Within ML-r2SCAN+rVV10 shifted to the HSE06 gap, YHBrF (space group R3) is found to have a predicted onset above band gap of 0.12 eV. C10H17Cl5SeRuS2 (space group P-1) was studied in ML-r2SCAN+rVV10 shifted to the HSE06 gap, where its predicted onset above band gap equals 0.10 eV. ordered In0.25Al0.75Se (space group P6_3mc) was studied in ML-r2SCAN+rVV10 shifted to the HSE06 gap, where its predicted onset above band gap equals 0.65 eV. Within ML-r2SCAN+rVV10 shifted to the HSE06 gap, GdTeBr (space group Pmmn) is found to have a predicted onset above band gap of 0.39 eV.